Every entry in this file is a machine-learned estimate of what the listed functional would return, not a calculated or measured result. Some random noise has been added.

For the Br_O–Cl_O pair in cuprite (Cu2O), estimated HSE06 hybrid DFT gives the binding energy (positive if they attract) (between neutral defects) as about 0.8 eV.
The estimated HSE06 hybrid DFT prediction for the E_bind (neutral pair from neutral constituents, > 0 is attractive) of substitutional molybdenum on the silicon site neighboring substitutional cobalt on the nitrogen site (Mo_Si–Co_N) in sinoite (Si₂N₂O) is 1.8 eV.
In the estimated HSE06 hybrid DFT description of one iron atom in place of a host W atom and one tungsten atom adsorbed on the sheet on neighbouring sites in 1L-WSe$_2$ (remark: all defects neutral), the pair binding energy is 2.3 eV.
For a system consisting of the (F_O + Li_i) complex in theta-aluminium oxide, the estimated HSE06 hybrid DFT pair binding energy for neutral defects (isolated defects minus complex) is 0.4 eV.
Property: binding energy (positive if they attract) (between neutral defects); system: a Hf substitutional on Al complexed with a Zn substitutional on Al in θ-Al2O3; estimated HSE06 hybrid DFT value: 5.38 eV.
If estimated HSE06 hybrid DFT is used for a vacancy of Al next to Ru on Al's site in wurtzite AlN (P63mc), the resulting E_bind for neutral pair from neutral constituents (positive means attraction) is 2.0 eV.
Question: For a vacancy on the Se sublattice adjacent to magnesium substituting for Mo in 1L-MoSe$_2$ (remark: all defects neutral), what is the pairwise binding energy in estimated HSE06 hybrid DFT? Answer: 2.1 eV.
